Surrogate-model predictions

Within ML-predicted HSE06, Sn on Hf's site next to interstitial Mn in HfO2 (Pca21) (remark: shallow levels aren't counted) is found to have a transition level above valence band (-3/-4) of 5.78 eV.
A complex of a C_i interstitial and interstitial H in beta-Ga2O3 was studied in ML-estimated HSE06 (remark: shallow levels aren't counted), where its thermodynamic charge transition level (+2/+1) from the valence band equals 2.47 eV.
The nearest-neighbour pair of Ca substituting for La and Cl occupying one O site in hexagonal La2O3 was studied in ML-predicted HSE06 (remark: shallow levels aren't counted), where its 0/-1 charge-state transition energy above the VBM equals 5.1 eV.
Br on the O sublattice paired with a single Ga atom replacing O at nearest-neighbour distance in bixbyite In2O3 was studied in surrogate HSE06 (remark: shallow levels aren't counted), where its transition level above valence band (+2/+1) equals 1.87 eV.
The nearest-neighbour configuration of La at a site normally held by Mo and a single C atom replacing Mo in bulk 2H-MoS2 was studied in surrogate HSE06 (remark: shallow levels aren't counted), where its transition level for +1/0 relative to the VBM equals 0.08 eV.
Within surrogate HSE06, Sr at a Ga site beside In on the Ga site in hexagonal GaN (remark: shallow levels aren't counted) is found to have a transition level above valence band (0/-1) of 0.69 eV.
The Mg_Cu-W_Cu pair in Cu2O (Pn-3m) was studied in surrogate HSE06 (remark: shallow levels aren't counted), where its ε(+2/+1) above the valence band maximum equals 0.91 eV.
Within estimated HSE06, F on O's site next to Mg on Ge's site in alpha-quartz GeO2 (P3121) (remark: shallow levels aren't counted) is found to have a +2/+1 charge-state transition energy above the VBM of 0.28 eV.
Within ML-estimated HSE06, C at a B site next to Cu in place of one B atom in BN (F-43m) (remark: shallow levels aren't counted) is found to have a thermodynamic 0/-1 level above the valence band of 2.43 eV.
Within ML-predicted HSE06, an O atom at an interstitial site beside interstitial Ni in wurtzite AlN (P63mc) (remark: shallow levels aren't counted) is found to have a 0/-1 thermodynamic level (from VBM) of 3.11 eV.
Within ML-predicted HSE06, the Fe_Zn-Fe_Zn pair in wurtzite ZnO (P63mc) (remark: shallow levels aren't counted) is found to have a ε(+2/+1) − E_V of 1.31 eV.
Within ML-estimated HSE06, interstitial Be as a nearest neighbour of the Ga-on-Zr substitution in monoclinic ZrO2 (P21/c) (remark: shallow levels aren't counted) is found to have a thermodynamic charge transition level (-1/-2) from the valence band of 5.18 eV.
Within estimated HSE06, Ga at a site normally held by Al as a nearest neighbour of Sc on the Al sublattice in alpha-Al2O3 (R-3c) (remark: shallow levels aren't counted) is found to have a thermodynamic charge transition level (+1/0) from the valence band of 0.28 eV.
Within surrogate HSE06, Ga in place of one Sr atom next to Zr on the Sr site in tetragonal SrTiO3 (remark: shallow levels aren't counted) is found to have a E(+3/+1) − E_VBM of 3.15 eV.
Within ML-estimated HSE06, As on Hf's site next to N on O's site in HfZrO4 (Pc) (an ordered alloy) (remark: shallow levels aren't counted) is found to have a position of the +4/+2 level above the VBM of 1.76 eV.
The Zr_Ca-Co_i complex in CaF2 (Fm-3m) was studied in ML-estimated HSE06 (remark: shallow levels aren't counted), where its transition level above valence band (+4/+3) equals 3.16 eV.